Machine-learning estimates, not calculations

surrogate r²SCAN+rVV10 predicts that HfSe3(001)/CaF2(110) has an ideal work of separation (W_sep) of 0.31 J m-2.